Machine-learning estimates, not calculations

monoclinic HfO2 in P21/c, Lu on Hf's site next to P on Hf's site by estimated HSE06 (remark: shallow levels aren't counted) → transition level above valence band (0/-2) 4.28 eV